Calculated results with some random noise added

monoclinic hafnium dioxide [P2<sub>1</sub>/c, #14], nitrogen-tantalum pair (N<sub>i</sub>–Ta<sub>Hf</sub>); approximate hybrid DFT (HSE06) (remark: Ta_Hf–N_i(-2) can rearrange into a lower defect; Ta_Hf–N_i can rearrange into a lower defect; N_i(-3) can rearrange into a lower defect; the host may rearrange around N_i(-3); N_i can rearrange into a lower defect); E<sub>b</sub> (Ta<sub>Hf</sub> (q = +1) + N<sub>i</sub> (q = -3) -> (Ta<sub>Hf</sub>-N<sub>i</sub>) (q = -2), positive if bound): 0.76 eV
alpha-Al2O3 [R-3c], N on O's site next to interstitial Cu; approximate hybrid DFT (HSE06); E<sub>b</sub> (N<sub>O</sub> (q = +1) + Cu<sub>i</sub> (q = +2) -> (N<sub>O</sub>-Cu<sub>i</sub>) (q = +3), positive if bound): -0.07 eV